Machine-learning estimates, not calculations

crystal, method, remark, ideal work of separation [J/m²]
Fm-3m CsF(100) on Fd-3m C(110), ML-r²SCAN+rVV10, -, 0.31
LiI(110) covered by cubic ZnS(110), ML-r²SCAN+rVV10, -, 0.29
CdAs2(100) covered by Ag2BaGeS4(100), ML-r²SCAN+rVV10, -, 0.62
ZnGeP2(110) covered by ThTe(110), ML-r²SCAN+rVV10, this method failed a lab check: work of separation, 1.93